Predictions of a model fitted to DFT.

RbMo6O17 (P-3m1), (0001) slab by ML-r²SCAN => surface energy 0.20 J m⁻²
BaCu3In2 (P6/mmm), (10-11) slab by ML-r2SCAN+rVV10 => surface energy 0.84 J m⁻²
Ge3I4Br2 (P-3m1), (0001) surface by ML-r2SCAN+rVV10 => surface energy 0.11 J m⁻²
Mn5V2Cu3Sb5 (C2), (100) surface by ML-r²SCAN => surface energy 0.94 J m⁻²
TiMoScN (P6_3mc), (10-13) slab by ML-r²SCAN => surface energy 2.11 J m⁻²
NaSc7HfTiN10 (R3m), (11-20) slab by ML-LDA => surface energy 2.26 J m⁻²
Fr2NaLuCl6 (Fm-3m), (100) slab by ML-r2SCAN+rVV10 => surface energy 0.33 J m⁻²
ZnMn4S5 (I-4m2), (001) slab by ML-r²SCAN => surface energy 0.76 J m⁻²
Li3Hf4Mn8O15 (Cmmm), (111) slab by ML-r²SCAN => surface energy 1.04 J m⁻²
Zn12As5 (R32), (21-31) slab by ML-r2SCAN+rVV10 => surface energy 0.63 J m⁻²
AcLa3Ge2C (Cmce), (110) slab by ML-r²SCAN => surface energy 0.80 J m⁻²
Zn3(AlO3)2 (Pnnm), (011) slab by ML-r²SCAN => surface energy 1.13 J m⁻²